Task: estimate the ML-r2SCAN meta-GGA result for Pt₂Mg₂Y in I4/mmm.
Answer: ρλ along the most favorable axis 11.9 ×10⁻¹⁶ Ω m²